Estimated by a model fitted to DFT

[ML-predicted r2SCAN+rVV10] TaNi3 (100)/BaI2 (101) interface (remark: this method failed a lab check: work of separation): interface separation energy = 0.93 J m-2
[ML-predicted r2SCAN+rVV10] Cu3Au (100)/TaMoN (001) interface: interface separation energy = 2.09 J m-2
[ML-predicted r2SCAN+rVV10] Fddd Ag2SO4(111) on R-3m Th3N4(0001): interface separation energy = 1.41 J m-2
[ML-predicted r2SCAN+rVV10] MoC (10-11)/KCuO2 (110) interface (remark: this method failed a lab check: work of separation): interface separation energy = 2.49 J m-2
[ML-predicted r2SCAN+rVV10] Ti2AlN (10-10)/Ti2N (110) interface: interface separation energy = 3.06 J m-2
[ML-predicted r2SCAN+rVV10] NiGe (001)/hexagonal GaN (11-20) interface (remark: this method failed a lab check: work of separation): interface separation energy = 1.97 J m-2
[ML-predicted r2SCAN+rVV10] BP (110)/SiC2N4 (110) interface: interface separation energy = 0.72 J m-2
[ML-predicted r2SCAN+rVV10] Ag2SiS3 (10-1)/Ag2MoO4 (111) interface: interface separation energy = 0.67 J m-2
[ML-predicted r2SCAN+rVV10] CrO2 (100)/Nb3Ge (110) interface: interface separation energy = 4.2 J m-2
[ML-predicted r2SCAN+rVV10] Cd (0001)/ZrMo2O8 (20-1) interface (remark: this method failed a lab check: work of separation): interface separation energy = 0.51 J m-2
[ML-predicted r2SCAN+rVV10] P-3m1 Zr5Te6(11-20) on Im-3m Li(110): interface separation energy = 1.35 J m-2
[ML-predicted r2SCAN+rVV10] Na (110) in contact with C40-structured NbSi2 (0001) (remark: this method has passed no lab check, and failed one on pairs that react): work of interfacial separation per unit area = 1.2 J m-2
[ML-predicted r2SCAN+rVV10] MgCN2 (01-12)/BiTaO4 (110) interface: interface separation energy = 0.96 J m-2
[ML-predicted r2SCAN+rVV10] Pd3S (111)/RbTmS2 (10-14) interface (remark: this method failed a lab check: work of separation): interface separation energy = 1.22 J m-2
[ML-predicted r2SCAN+rVV10] TmTl (111)/Mg (10-10) interface: interface separation energy = 1.6 J m-2
[ML-predicted r2SCAN+rVV10] LaRh (010)/Ni (100) interface: interface separation energy = 2.85 J m-2
[ML-predicted r2SCAN+rVV10] C2/m Nb2Se(001) on P63/mmc Hf(0001): interface separation energy = 2.62 J m-2
[ML-predicted r2SCAN+rVV10] TiAlN2 (001) [rock salt (100)]/Mo2B (211) interface: interface separation energy = 3.23 J m-2
[ML-predicted r2SCAN+rVV10] ZrPtGe (001)/YOF (01-12) interface (remark: this method failed a lab check: work of separation): interface separation energy = 1.57 J m-2
[ML-predicted r2SCAN+rVV10] WO3 (001)/CuCl (100) interface: interface separation energy = 0.86 J m-2
[ML-predicted r2SCAN+rVV10] Rh2P (111)/LuVO4 (100) interface (remark: this method failed a lab check: work of separation): interface separation energy = 0.81 J m-2
[ML-predicted r2SCAN+rVV10] Ag (111)/Os (0001) interface: interface separation energy = 3.25 J m-2
[ML-predicted r2SCAN+rVV10] Im-3m Mo(100) on Pnma NiGe(101): interface separation energy = 4.27 J m-2
[ML-predicted r2SCAN+rVV10] HfGe2 (021)/Ta3S2 (010) interface: interface separation energy = 0.46 J m-2